Ca₂Zr₂Ga (space group No. 71)
functional: ML-r2SCAN
E_coh with spin-orbit coupling: 3.76 eV per atom

Ba₃Au₂F (space group No. 63)
functional: ML-r²SCAN+rVV10
E_coh with spin-orbit coupling: 4.08 eV per atom

Ti₂₄Ga₆CoCu (space group No. 10)
functional: ML-r2SCAN
E_coh with spin-orbit coupling: 4.51 eV per atom

Ag₄HIrBr₁₀ (space group No. 4)
functional: ML-r²SCAN+rVV10
E_coh with spin-orbit coupling: 2.59 eV per atom

RaAg₂IrP (space group No. 129)
functional: ML-r²SCAN+rVV10
E_coh with spin-orbit coupling: 4.12 eV per atom

GaZr₂TaO₈ (space group No. 2)
functional: ML-r2SCAN
E_coh with spin-orbit coupling: 6.90 eV per atom

La₄RhIrAu₂ (space group No. 18)
functional: ML-r2SCAN
E_coh with spin-orbit coupling: 5.13 eV per atom

AgMnF₃ (space group No. 92)
functional: ML-r2SCAN
E_coh with spin-orbit coupling: 3.93 eV per atom

TiAu₆In₂ (space group No. 12)
functional: ML-r2SCAN
E_coh with spin-orbit coupling: 3.65 eV per atom

Au₃SbTe₂ (space group No. 139)
functional: ML-r²SCAN+rVV10
E_coh with spin-orbit coupling: 3.10 eV per atom

Ca₂Pt₃Al₄Ge (space group No. 115)
functional: ML-r2SCAN
E_coh with spin-orbit coupling: 4.67 eV per atom

Ti₂Ni₂SiIrAl₂ (space group No. 115)
functional: ML-r2SCAN
E_coh with spin-orbit coupling: 5.36 eV per atom

FrScGeBr₆ (space group No. 149)
functional: ML-r²SCAN+rVV10
E_coh with spin-orbit coupling: 3.35 eV per atom

La₆ReO₁₂ (space group No. 3)
functional: ML-r2SCAN
E_coh with spin-orbit coupling: 6.72 eV per atom

Mn₄Pd₄Ir₅ (space group No. 87)
functional: ML-r2SCAN
E_coh with spin-orbit coupling: 4.98 eV per atom

Ce₃Rh₄Si₄ (space group No. 71)
functional: ML-r2SCAN
E_coh with spin-orbit coupling: 5.70 eV per atom